| Crystal | Functional | Remark | Formation energy [eV per atom] |
|---|---|---|---|
| amorphous Hf-Zn-O (cation ratio Hf:Zn = 71:29) | ML-r²SCAN+rVV10 | a learned potential made the glass | -3.26 |
| amorphous Hf40B32Ti28 | ML-r2SCAN | a learned potential made the glass | -0.28 |
| melt-quenched amorphous Si-Al-O-N (cation ratio Si:Al = 70:30, N/(N+O) = 0.57) | ML-r²SCAN+rVV10 | a learned potential made the glass | -1.88 |
| amorphous indium-germanium-selenium (13 at.% In, 29 at.% Ge and 58 at.% Se) | ML-r²SCAN+rVV10 | a learned potential made the glass | -0.29 |
| tantalum-nickel-lanthanum glass (51 at.% Ta, 33 at.% Ni and 16 at.% La) | ML-r2SCAN | a learned potential made the glass | 0.03 |
| amorphous Si0.688N0.312:H (36 at.% H, ρ = 1.966 g/cm³) | ML-r²SCAN+rVV10 | a learned potential made the glass | -0.29 |
| amorphous C56W37Ga7 at 2.536 g/cm³ | ML-r²SCAN+rVV10 | a learned potential made the glass | 0.44 |
| amorphous Ag65Zn29Ni6 oxide | ML-r²SCAN+rVV10 | a learned potential made the glass | -0.77 |
| amorphous Al54H37O9 at 2.123 g/cm³ | ML-r²SCAN+rVV10 | a learned potential made the glass | -0.49 |
| amorphous aluminum-selenium (52 at.% Al and 48 at.% Se) | ML-r²SCAN+rVV10 | a learned potential made the glass | -0.77 |
| iron-nickel-boron glass (66 at.% Fe, 7 at.% Ni and 27 at.% B) | ML-r2SCAN | a learned potential made the glass | -0.01 |
| amorphous Ag35In13Se52 | ML-r²SCAN+rVV10 | a learned potential made the glass | -0.25 |
| amorphous Ti-Si-La-Sr-O (cation ratio Ti:Si:La:Sr = 37:34:18:11) | ML-r²SCAN+rVV10 | a learned potential made the glass | -3.33 |
| amorphous Co61B21Ge9Fe9 | ML-r2SCAN | a learned potential made the glass | 0.01 |
| amorphous Si58B42 oxynitride with 48% N | ML-r²SCAN+rVV10 | a learned potential made the glass | -1.84 |
| amorphous Si0.318C0.318N0.364:H (12 at.% H, ρ = 2.848 g/cm³) | ML-r²SCAN+rVV10 | a learned potential made the glass | -0.42 |
| amorphous Hf73Ga27 oxide | ML-r²SCAN+rVV10 | a learned potential made the glass | -3.32 |
| amorphous Zn-In-Al-O (cation ratio Zn:In:Al = 75:19:6) | ML-r²SCAN+rVV10 | a learned potential made the glass | -1.70 |
| amorphous Al15.3Hf11.4Ta8.9O57.3N7.1 | ML-r²SCAN+rVV10 | a learned potential made the glass | -3.11 |
| amorphous Ti-Pb-O (cation ratio Ti:Pb = 56:44) | ML-r²SCAN+rVV10 | a learned potential made the glass | -2.63 |
| amorphous indium-germanium-tellurium (24 at.% In, 24 at.% Ge and 52 at.% Te) | ML-r²SCAN+rVV10 | a learned potential made the glass | -0.15 |
| amorphous indium-germanium-arsenic-selenium (15 at.% In, 21 at.% Ge, 16 at.% As and 48 at.% Se) | ML-r²SCAN+rVV10 | a learned potential made the glass | -0.24 |
| amorphous Ti-Zr-Nb-O (cation ratio Ti:Zr:Nb = 74:18:8) | ML-r²SCAN+rVV10 | a learned potential made the glass | -3.33 |
| amorphous Te64La36 oxide | ML-r²SCAN+rVV10 | a learned potential made the glass | -2.03 |
| amorphous germanium-tellurium-selenium (10 at.% Ge, 85 at.% Te and 5 at.% Se) | ML-r²SCAN+rVV10 | a learned potential made the glass | 0.10 |
| amorphous W76Ir24 | ML-r2SCAN | a learned potential made the glass | 0.22 |
| amorphous Ba-Bi-O (cation ratio Ba:Bi = 65:35) | ML-r²SCAN+rVV10 | a learned potential made the glass | -2.25 |
| melt-quenched amorphous Ta-O-N (N/(N+O) = 0.73) | ML-r²SCAN+rVV10 | a learned potential made the glass | -1.76 |
| amorphous La-Hf-P-O (cation ratio La:Hf:P = 49:46:5) | ML-r²SCAN+rVV10 | a learned potential made the glass | -3.72 |
| amorphous Si-Y-B-O (cation ratio Si:Y:B = 40:36:24) | ML-r²SCAN+rVV10 | a learned potential made the glass | -3.21 |
| amorphous arsenic-antimony-selenium (12 at.% As, 36 at.% Sb and 52 at.% Se) | ML-r²SCAN+rVV10 | a learned potential made the glass | -0.13 |
| amorphous Si70H30 at 1.927 g/cm³ | ML-r²SCAN+rVV10 | a learned potential made the glass | 0.21 |